Surrogate-model predictions

tetragonal Nb5Te4(110)/bcc Mo(110) interface by ML-predicted r2SCAN+rVV10 -> work of separation 2.2 J/m²
orthorhombic BaZnOS(010)/orthorhombic Ba3P4(110) interface by ML-predicted r2SCAN+rVV10 -> work of separation 0.6 J/m²
hcp Tl(10-11)/cubic HfC(100) interface by ML-predicted r2SCAN+rVV10 -> work of separation 1.1 J/m²
orthorhombic PdSi(101)/cubic ScSb(100) interface by ML-predicted r2SCAN+rVV10 -> work of separation 1.6 J/m²
fcc Pd(110)/cubic Ba2MgWO6(100) interface by ML-predicted r2SCAN+rVV10 (remark: this method failed a lab check: work of separation) -> work of separation 1.6 J/m²
hexagonal LaCu2(10-10)/orthorhombic TiGe2(010) interface by ML-predicted r2SCAN+rVV10 -> work of separation 2.9 J/m²
α2-Ti3Al(10-10)/hexagonal TaS2(0001) interface by ML-predicted r2SCAN+rVV10 -> work of separation 3.1 J/m²
Ga(010)/NbSi2(0001) (C40 type) by ML-predicted r2SCAN+rVV10 (remark: this method has passed no lab check, and failed one on pairs that react) -> work of separation 2.4 J/m²
Fm-3m HoTe(100) on Fm-3m KCl(110) by ML-predicted r2SCAN+rVV10 (remark: this method failed a lab check: work of separation) -> work of separation 0.3 J/m²